Crystal & Space group & Theory & Spin-splitting coefficient α for conduction electrons [eV Å] \\
\hline
K2MnTl2TeCl10 & P-1 & ML-r2SCAN with spin–orbit coupling & 0.0000 \\
IrPSe & Pbca & ML-r2SCAN with spin–orbit coupling & 0.0000 \\